Values estimated by a neural network for real and hypothetical materials (not calculations).

the ZrSiS–single-layer HfSe2 interface was studied in ML-r2SCAN+rVV10 with HSE06 band edges (remark: this method failed a lab check), where its electron barrier height equals 0.28 eV. the NbS2–single-layer ZrSe2 interface was studied in ML-r2SCAN+rVV10 with HSE06 band edges (remark: this method failed a lab check), where its electron barrier height equals 1.05 eV.